Surrogate-model predictions

At the ML-predicted HSE level, diffusion of interstitial F in gallium(III) antimonide (F-43m) (zinc-blende, q=-1) shows a migration barrier of 0.9 eV. According to ML-HSE, vacancy-mediated Cd diffusion on the Zr sublattice in zirconium(IV) oxide (P2_1/c) (monoclinic, q=-6) has a migration barrier of 2.21 eV. According to ML-estimated r²SCAN, diffusion of interstitial Sb in tungsten(IV) sulfide (P6_3/mmc) (bulk 2H, q=+3) has a migration barrier of 1.54 eV. According to estimated r²SCAN, Mn migration by the interstitial mechanism in HfO2 (P21/c) (monoclinic, charge 0) has a migration barrier of 2.65 eV. According to ML-estimated r²SCAN, diffusion of interstitial Br in boron monoarsenide (F-43m) (zinc-blende, q=+1) has a migration barrier of 1.72 eV. According to surrogate r²SCAN, Cl migration by the interstitial mechanism in MgO (Fm-3m) (rock-salt, charge +1) has a migration barrier of 1.29 eV. According to estimated r²SCAN, Si migration by the vacancy mechanism in CaF2 (Fm-3m) (fluorite-type, on Ca's site, paired with a vacancy of Ca, charge 0) has a migration barrier of 1.97 eV. At the ML-r²SCAN level, diffusion of interstitial Bi in gallium mononitride (P6_3mc) (wurtzite, q=+3) shows a migration barrier of 1.55 eV. According to ML-predicted HSE, diffusion of interstitial As in red copper oxide (Pn-3m) (cuprite, q=+1) has a migration barrier of 0.77 eV. At the estimated r²SCAN level, La migration by the interstitial mechanism in SiGe (F-43m) (ordered zinc-blende, charge +3) shows a migration barrier of 1.75 eV. At the ML-r²SCAN level, W migration by the interstitial mechanism in BeO (P63mc) (wurtzite, charge +4) shows a migration barrier of 2.8 eV. According to ML-estimated r²SCAN, diffusion of interstitial Ti in carborundum (P6_3mc) (4H, q=+3) has a migration barrier of 2.49 eV. At the ML-predicted r²SCAN level, Li migration by the vacancy mechanism in CoSi2 (Fm-3m) (fluorite-type, on Si's site, paired with a vacancy of Si) shows a migration barrier of 1.53 eV. At the ML-predicted HSE level, B migration by the interstitial mechanism in LaAlO3 (R-3c) (rhombohedral, charge -1) shows a migration barrier of 1.91 eV. According to estimated r²SCAN, Hf migration by the vacancy mechanism in Rh (Fm-3m) (fcc, on Rh's site, paired with a vacancy of Rh) has a migration barrier of 1.96 eV. At the ML-estimated r²SCAN level, Ag migration by the interstitial mechanism in C (Fd-3m) (diamond-cubic, charge 0) shows a migration barrier of 3.64 eV.